Surrogate-model predictions

{"compound": "ferroelectric orthorhombic hafnia", "system": "O–Na complex (O_Hf–Na_i)", "method": "estimated HSE06", "pairing energy ((O_Hf-Na_i)^2+ formed from O_Hf^+ + Na_i^+, positive = bound) [eV]": 0.79}
{"compound": "c-boron nitride", "system": "Co–F complex (Co_i–F_i)", "method": "ML-predicted HSE06", "pairing energy ((Co_i-F_i)^2+ formed from Co_i^2+ + F_i^0, positive = bound) [eV]": 1.16}
{"compound": "monoclinic zirconium dioxide", "space_group": "P21/c", "system": "As–Ti complex (As_O–Ti_Zr)", "method": "ML-estimated HSE06", "pairing energy (neutral pair from neutral constituents, positive = bound) [eV]": 0.75}
{"compound": "2H-tungsten diselenide", "system": "C–Cu complex (C_i–Cu_i)", "method": "ML-predicted HSE06", "pairing energy ((C_i-Cu_i)^+ formed from C_i^0 + Cu_i^+, positive = bound) [eV]": 0.58}
{"compound": "MgO", "space_group": "Fm-3m", "system": "Ge on Mg's site next to Hf on Mg's site", "method": "surrogate HSE06", "pairing energy (Fermi energy at mid-gap, positive = bound) [eV]": -1.56}
{"compound": "theta-aluminum oxide", "system": "I–Sc complex (I_O–Sc_Al)", "method": "ML-predicted HSE06", "pairing energy (neutral pair from neutral constituents, positive = bound) [eV]": 0.59}
{"compound": "zinc-blende silicon carbide", "system": "S–Co complex (S_Si–Co_i)", "method": "surrogate HSE06", "pairing energy (Fermi energy at mid-gap, positive = bound) [eV]": -0.67}
{"compound": "wurtzite GaN", "space_group": "P63mc", "system": "O on N's site next to interstitial Cr", "method": "ML-HSE06", "pairing energy ((O_N-Cr_i)^2+ formed from O_N^+ + Cr_i^+, positive = bound) [eV]": -0.51}